Learned estimates of DFT results (not simulated directly)

Calculations on Si and Y on each other's sites in Y6Si5 (Ibam) (charge: 0) with ML-r²SCAN yield a ΔE for site exchange of a nearby atom pair of 3.98 eV.